Approximate values from a learned model for real and hypothetical materials (not first-principles results)

crystal  symmetry  functional  log moment slope with log volume
CuOs2  Pnma  ML-r²SCAN  5.59
Ni2YSr3O8  Amm2  ML-r2SCAN+U  1.46
SeFe4P12  Im-3  ML-r²SCAN  3.87
Pt6Ni4Al2TiS3  P3m1  ML-r²SCAN  4.61